## V2Se in C2/m, #12
ML-r2SCAN results
D(EF): 0.468 per eV per atom